# Approximate values from a learned model for known or invented materials

Within ML-r²SCAN+D3, amorphous Ge50Se40S10 (remark: a learned potential made the glass) is found to have a formation energy of -0.13 eV/atom.
Within ML-r²SCAN, InGaP<sub>2</sub>(001) contacted by Nb<sub>5</sub>Si<sub>3</sub> is found to have a specific interfacial energy of 0.61 J m⁻².
amorphous Al87Ti13 oxide was studied in ML-r²SCAN+rVV10 (remark: a learned potential made the glass), where its formation energy equals -3.24 eV/atom.
Within ML-r²SCAN, a RhZr/a-HfSiO<sub>4</sub> stack (remark: a learned potential made the glass) is found to have a W<sub>sep</sub> (unrelaxed) of 2.23 J m⁻².
Within ML-r²SCAN+rVV10 with HSE06 band edges, tetragonal TaO<sub>2</sub>(100)/trigonal Pr<sub>2</sub>O<sub>2</sub>Se(0001) (remark: this method failed a lab check; 4f levels left out) is found to have an n-type SBH of 0.74 eV.
Within ML-HSE06+SOC, GaSb/Al0.25Ga0.75Sb on MgSe0.375Te0.625(001) (remark: this method failed a lab check) is found to have a VBO (GaSb relative to Al<sub>0.25</sub>Ga<sub>0.75</sub>Sb) of 0.13 eV.
Within ML-r²SCAN, Lu4Sn3O12 (P-1) is found to have a low-frequency dielectric constant of 15.7.
Within ML-r²SCAN, Mg2AlIr2Pd (P4/mmm) is found to have an intraband plasma energy at the r2SCAN level of 5.53 eV.
GaN(000-1) contacted by Cr<sub>3</sub>Ge was studied in ML-r²SCAN with HSE06 band edges (remark: this method failed a lab check), where its n-type SBH equals 0.88 eV.
Within ML-r²SCAN, V dissolved in Ti at 900 K is found to have a Gibbs free energy of grain boundary segregation of -0.24 eV.
Within ML-r²SCAN+rVV10, W<sub>3</sub>Al<sub>2</sub>N<sub>6</sub> (P6<sub>3</sub>/mcm) is found to have a predicted band-gap energy of 0.59 eV.
Within ML-r²SCAN+rVV10, HgRaKAs (F-43m) is found to have a modulus of rigidity of 17.2 GPa.
Within ML-HSE, amorphous As42Ge4Te50S4 (remark: a learned potential made the glass) is found to have a predicted band gap E<sub>g</sub> excluding band-tail states of 1.41 eV.
Within ML-r²SCAN+rVV10, S<sub>0.41</sub>Ag<sub>0.38</sub>Te<sub>0.11</sub>Ga<sub>0.1</sub> glass (remark: a learned potential made the glass) is found to have a Young modulus of 36.9 GPa.
a Ru<sub>3</sub>Lu/a-Al<sub>2</sub>O<sub>3</sub> stack was studied in ML-r²SCAN (remark: a learned potential made the glass; this method failed a lab check), where its effective work function equals 3.87 eV.
Within ML-r²SCAN, ThNi<sub>2</sub>NaN<sub>2</sub> (P4<sub>2</sub>/mcm) is found to have a predicted band-gap energy of 0.00 eV.